Surrogate-model predictions

ML-estimated HSE06 predicts that an interstitial Li atom directly beside interstitial Li in wurtzite ZnO has a binding energy in the neutral charge state of -0.32 eV.

estimated HSE06 predicts that the Al_Si-Be_Si pair in α-quartz SiO2 has a binding energy of the 0 complex of 1.42 eV.